ML-r2SCAN with HSE06 band edges gives oxygen-site nitrogen (NO) in ordered Mg0.75Zn0.25O (Cm) (remark: further charges may be stable) a (0/−) CTL above the VBM of 2.5 eV.

ML-HSE predicts that a sulfur-on-magnesium antisite defect (SMg) in spinel magnesium thioaluminate (remark: further charges may be stable) has a (0/−) CTL above the VBM of 2.3 eV.

ML-r2SCAN+rVV10 with HSE06 band edges predicts that a phosphorus-on-selenium antisite defect (PSe) in CaAlPSe (R3m) (remark: further charges may be stable) has a (0/−) CTL above the VBM of 0.5 eV.

ML-r2SCAN with HSE06 band edges predicts that oxygen-site aluminum (AlO) in Ba5Pt2O9 (P321) (remark: further charges may be stable) has a (0/−) CTL above the VBM of 1.8 eV.

ML-HSE gives cobalt-site vanadium in bismuth cobaltate (BiCoO3) (Pnma) (remark: further charges may be stable) a (0/−) CTL above the VBM of 1.9 eV.

ML-HSE predicts that antimony-site oxygen (OSb) in arsenopyrite-type rhodium diantimonide (remark: further charges may be stable) has a (0/−) CTL above the VBM of 0.0 eV.

ML-DD-RSH-CAM gives an interstitial hydrogen atom (H_i) in potassium hexaiodotellurate(IV) (K2TeI6) (P2_1/c) (remark: further charges may be stable) a (0/−) CTL above the VBM of 1.8 eV.

ML-DD-RSH-CAM predicts that sulfur-site selenium (SeS) in SrCu2GeS4 (P3_121) (remark: further charges may be stable) has a (0/−) CTL above the VBM of 2.9 eV.

ML-r2SCAN with HSE06 band edges predicts that fluorine-site sulfur (SF) in BaGaF5 (P2_12_12_1) (remark: further charges may be stable) has a (0/−) CTL above the VBM of 4.2 eV.

ML-r2SCAN with HSE06 band edges predicts that N on S's site in AgGaS2 (R3m) (remark: further charges may be stable) has a (0/−) CTL above the VBM of 0.2 eV.

ML-HSE gives N on S's site in CaB4S7 (Pmn21) (remark: further charges may be stable) a (0/−) CTL above the VBM of 0.4 eV.

ML-r2SCAN with HSE06 band edges predicts that oxygen-site nitrogen (NO) in Cu2Al2OS3 (C2) (remark: further charges may be stable) has a (0/−) CTL above the VBM of 0.8 eV.